# A fitted model's guesses for possibly hypothetical materials (not calculations)

We ran ML-r2SCAN+U+rVV10 on FeCaNaCl6 (space group P312, trigonal) and found that its m_h* along c is 5.2 m0.

We ran ML-r2SCAN+rVV10 on Zn3(AsO4)2·8H2O (space group C2/m, monoclinic) and found that its Poisson ratio is 0.301.